* Ba2GeN [#14]: ML-DFT-HSE06 estimated band-gap energy 0.10 eV
* Fr3Al2H9 [#194]: ML-DFT-HSE06 estimated band-gap energy 4.16 eV
* Li2CaVCl6 [#146]: ML-DFT-HSE06 estimated band-gap energy 4.60 eV
* Sc2Hf2Sn2N [#139]: ML-DFT-HSE06 estimated band-gap energy 0.00 eV
* Ag8BiCd16Ga7S32 [Cm]: ML-DD-r2SCANH with spin-orbit coupling estimated band-gap energy 2.09 eV
* Mg6TiO8 [#225]: ML-DFT-HSE06 estimated band-gap energy 5.51 eV
* Be2Zn3Cd5Se10 [#2]: ML-GW (G₀W₀@r2SCAN) estimated band-gap energy 2.54 eV
* CuSnPS [R3m]: ML-DFT-HSE06 estimated band-gap energy 0.43 eV
* Pt3Zn2P2As2 [#12]: ML-DFT-HSE06 estimated band-gap energy 0.00 eV
* Gd2YZn2C3O11N [I-4]: ML-DFT-HSE06 estimated band-gap energy 4.99 eV
* LiLa2US4 [#10]: ML-DFT-HSE06 estimated band-gap energy 0.00 eV
* IrPO [#29]: ML-DFT-HSE06 estimated band-gap energy 2.67 eV
* sodium hafnate [#19]: ML-DD-r2SCANH with spin-orbit coupling estimated band-gap energy 7.42 eV
* K3SbBr2Cl6 [Cmc21]: ML-DFT-HSE06 estimated band-gap energy 2.07 eV
* FrNbCl6 [#15]: ML-DFT-HSE06 estimated band-gap energy 3.40 eV
* Cs2PdRh2S4 [#69]: ML-DD-r2SCANH with spin-orbit coupling estimated band-gap energy 1.75 eV